Estimated by a model fitted to DFT

- orthorhombic indium(I) iodide (010) deposited on cubic Li$_{2}$AgSb (100): ML-estimated r2SCAN+rVV10 work of separation 0.68 J m-2
- ZrSi2-type hafnium digermanide (010) deposited on cubic LaCd (100): ML-estimated r2SCAN+rVV10 work of separation 3.13 J m-2